# A fitted model's guesses (not first-principles results)

Calculations on sodium magnesium aluminum telluride (NaMg2AlTe4) in P-3m1 with ML-r2SCAN+rVV10 yield a valence-band hole effective mass of 0.95 m_e. Calculations on barium sulfide (Ba2S3) in C2/c with ML-r²SCAN yield a valence-band hole effective mass of 2.00 m_e. Calculations on Nd4Si2O7S3 in I41/amd with ML-r²SCAN yield a valence-band hole effective mass of 2.58 m_e. Calculations on Y4CaSi3O13 in P-3 with ML-r2SCAN+rVV10 yield a valence-band hole effective mass of 5.6 m_e. Calculations on C10H21BrO7 in P21 with ML-r2SCAN+rVV10 yield a valence-band hole effective mass of 14.8 m_e. Calculations on Nd3RuTi3O12 in P-62m with ML-r2SCAN+U yield a valence-band hole effective mass of 10.1 m_e. Calculations on Ta2DyO5N in Pmn21 with ML-r2SCAN+U yield a valence-band hole effective mass of 3.15 m_e. Calculations on aluminum tungsten oxide (Al2WO6) in P42/mnm with ML-r2SCAN+U yield a valence-band hole effective mass of 1.70 m_e.